Approximate values: calculated results with some random noise added.

For Al migration by the interstitial mechanism in BN (F-43m, zinc-blende, charge +1) (remark: At the highest saddle the closed shell isn't the lowest electronic state), the approximate DFT (r2SCAN) migration barrier (in all three dimensions) is 4.27 eV.
Entry for the Hf-N pair (Hf<sub>La</sub>–N<sub>O</sub>) in hexagonal La<sub>2</sub>O<sub>3</sub>: approximate DFT (r2SCAN) lowest energy found relative to the nearest pair (charge 0, 4.59 Å apart) = 0.26 eV.
The approximate r2SCAN+rVV10 with HSE06 band edges electron barrier from the lower sheet into the upper for a W<sub>0.25</sub>Mo<sub>0.75</sub>Te<sub>2</sub>/PtSTe van der Waals heterostructure is about 0.28 eV.
The approximate hybrid DFT (HSE06) number for the conduction band offset (Si0.5Ge0.5 less Si) of the interface of Si0.5Ge0.5 on Si(001) (remark: the alloy is an ordered stand-in) is 0.07 eV.
Question: For the sodium interstitial defect at the interface formed by GaAs on the (110) face of germanium (1.46×10¹⁴ per cm²), what is the energy relative to the main interface site (as an interstitial, in the interior of GaAs) in approximate hybrid DFT (HSE06)? Answer: 0.20 eV.
The approximate hybrid DFT (HSE06) data give the binding energy (positive if they attract) (Fermi level at the conduction band's bottom) for the N-N pair (N<sub>O</sub>–N<sub>O</sub>) in MgO (Fm-3m) as about -0.7 eV.
Applied to N on O's site next to P on Si's site in HfSiO4 (I41/amd), approximate hybrid DFT (HSE06) gives the binding energy (positive if they attract) (between neutral defects) as 4.9 eV.
With approximate DFT (r2SCAN), the lowest energy found relative to the nearest pair (charge 0, 4.37 Å apart) for the Ca-Ge pair (Ca<sub>Al</sub>–Ge<sub>Al</sub>) in wurtzite AlN (P6<sub>3</sub>mc) is about -0.02 eV.
System: a tetragonal Ga<sub>2</sub>AsP(100) [zincblende (110)]/ReO3-type ScF<sub>3</sub>(110) junction; functional: approximate r2SCAN+rVV10 with HSE06 band edges; conduction offset (film less substrate): -1.6 eV.
Applied to InP<sub>0.5</sub>As<sub>0.5</sub>/In<sub>0.5</sub>Al<sub>0.125</sub>Ga<sub>0.375</sub>As on InP(001), approximate HSE06 with spin–orbit coupling gives the electron barrier from the first layer into the second as about 0.50 eV.
With exchange and correlation described by approximate r2SCAN+rVV10 with HSE06 band edges, the hole barrier for Fm-3m Au(111) on Pnma Sr2Sn(100) (remark: this method failed a lab check: a barrier's change between two metals on one substrate) is about 0.16 eV.
If approximate r2SCAN+rVV10 with HSE06 band edges is used for a WSeS/WSSe van der Waals heterostructure, the resulting electron barrier from the lower sheet into the upper is -0.7 eV.
Density functional theory with approximate hybrid DFT (HSE06) puts the binding energy (positive if they attract) (between neutral defects) for Ca on Ga's site next to interstitial Ga in wurtzite GaN (P63mc) at about 3.64 eV.
Within the approximate hybrid DFT (HSE06) approximation, the segregation energy (from the interior of In0.25Ga0.75As) for Te in place of As at the interface of In0.25Ga0.75As on GaAs(001) (1.56×10¹⁴ per cm²) takes the value 0.0 eV.
Density functional theory with approximate r2SCAN with HSE06 band edges puts the hole barrier for crystalline MoNi on amorphous ZrO2 with 4.5 O/nm² between them (remark: a learned potential made the glass; doubtful) at 3.53 eV.
Estimated segregation energy per defect for a Σ3(111) grain boundary in Mo with O in hole 1 (approximate r2SCAN (Ansatz, on a learned potential's structure, mesh ang: 32)): -2.45 eV.
